Estimated by a model fitted to DFT

Ca (001) in contact with orthorhombic perovskite-structured YAlO3 (001) / ML-predicted r2SCAN+rVV10 (remark: this method failed a lab check: a work of adhesion's change between two substrates) / interfacial work of separation 1.2 J/m^2
ZrS (001) on Na2PtO2 (001) / ML-predicted r2SCAN+rVV10 (remark: this method failed a lab check: work of separation) / interfacial work of separation 0.5 J/m^2
Ra (100) on Co2Si (100) / ML-predicted r2SCAN+rVV10 / interfacial work of separation 1.9 J/m^2
Zr5Si3 (10-10) on NaScO2 (0001) / ML-predicted r2SCAN+rVV10 (remark: this method failed a lab check: work of separation) / interfacial work of separation 0.7 J/m^2
ZnTe (100) on CuFeO2 (01-12) / ML-predicted r2SCAN+rVV10 / interfacial work of separation 0.7 J/m^2
P4/nmm TaMoN(001) on I41/a BaWO4(001) / ML-predicted r2SCAN+rVV10 (remark: this method failed a lab check: work of separation) / interfacial work of separation 1.1 J/m^2
RbN3 (001) on PtAs2 (100) / ML-predicted r2SCAN+rVV10 / interfacial work of separation 0.6 J/m^2
Co2Al9 (011) on LiRhO2 (0001) / ML-predicted r2SCAN+rVV10 (remark: this method failed a lab check: work of separation) / interfacial work of separation 1.3 J/m^2
Fm-3m VN(100) on P-6m2 WN(0001) / ML-predicted r2SCAN+rVV10 / interfacial work of separation 3.7 J/m^2
CaAg (111) on SiO2 (100) [I-42d] / ML-predicted r2SCAN+rVV10 (remark: this method failed a lab check: work of separation) / interfacial work of separation 2.7 J/m^2
P63/mmc La(0001) on C2221 Y3TaO7(110) / ML-predicted r2SCAN+rVV10 (remark: this method failed a lab check: work of separation) / interfacial work of separation 1.8 J/m^2
Ni3C (11-23) on Ti (0001) / ML-predicted r2SCAN+rVV10 / interfacial work of separation 5.9 J/m^2
Ibam Ba2ZnBi2(010) on I222 Ag2BaSnSe4(001) / ML-predicted r2SCAN+rVV10 / interfacial work of separation 0.6 J/m^2
CaS (100) on MgAl2O4 (100) / ML-predicted r2SCAN+rVV10 / interfacial work of separation 1.5 J/m^2
SiO2 (001) [I-42d] on GeAsSe (001) / ML-predicted r2SCAN+rVV10 / interfacial work of separation 0.1 J/m^2
WC (11-20) on B6P (10-11) / ML-predicted r2SCAN+rVV10 (remark: this method failed a lab check: work of separation) / interfacial work of separation 3.8 J/m^2
Al (001) in contact with Co2Si-structured Ni2Si (101) / ML-predicted r2SCAN+rVV10 (remark: this method has passed no lab check, and failed one on pairs that react) / interfacial work of separation 3.2 J/m^2
P63mc AlN(10-10) on R-3m RbHoO2(0001) / ML-predicted r2SCAN+rVV10 / interfacial work of separation 0.4 J/m^2
Ir (001) in contact with rhombohedral MoB2-structured MoB2 (10−14) / ML-predicted r2SCAN+rVV10 (remark: this method has passed no lab check, and failed one on pairs that react) / interfacial work of separation 4.9 J/m^2
Ta (110) in contact with B-terminated aluminium diboride-structured TiB2 (0001) / ML-predicted r2SCAN+rVV10 (remark: this method has passed no lab check, and failed one on pairs that react) / interfacial work of separation 7.4 J/m^2
cubic C (111) on SrMoO4 (001) / ML-predicted r2SCAN+rVV10 / interfacial work of separation 2.2 J/m^2
TaAs2 (20-1) on In (001) / ML-predicted r2SCAN+rVV10 / interfacial work of separation 1.4 J/m^2
Y3Ge5 (011) on BaTe3 (001) / ML-predicted r2SCAN+rVV10 (remark: this method failed a lab check: work of separation) / interfacial work of separation 0.9 J/m^2
P6/mmm MgB2(10-10) on R-3m CuRhO2(10-14) / ML-predicted r2SCAN+rVV10 (remark: this method failed a lab check: work of separation) / interfacial work of separation 4.1 J/m^2
KErS2 (10-11) on SrMg2As2 (0001) / ML-predicted r2SCAN+rVV10 / interfacial work of separation 0.5 J/m^2
Co (0001) in contact with lithiophosphate-structured Li3PO4 (010) / ML-predicted r2SCAN+rVV10 (remark: this method failed a lab check: a work of adhesion's change between two substrates) / interfacial work of separation 0.7 J/m^2
NdMg2 (111) on FeSi (110) / ML-predicted r2SCAN+rVV10 (remark: this method failed a lab check: work of separation) / interfacial work of separation 3 J/m^2
NdSb (100) on TaB (111) / ML-predicted r2SCAN+rVV10 / interfacial work of separation 2.1 J/m^2
Nd (0001) on IrSi (101) / ML-predicted r2SCAN+rVV10 / interfacial work of separation 3.4 J/m^2
P-6m2 NbN(10-12) on I-42d CuGaSe2(101) / ML-predicted r2SCAN+rVV10 (remark: this method failed a lab check: work of separation) / interfacial work of separation 2.6 J/m^2
YSe (100) on Ca (111) / ML-predicted r2SCAN+rVV10 / interfacial work of separation 0.8 J/m^2
FeCo (110) on Ac2O3 (0001) / ML-predicted r2SCAN+rVV10 (remark: this method failed a lab check: work of separation) / interfacial work of separation 1.5 J/m^2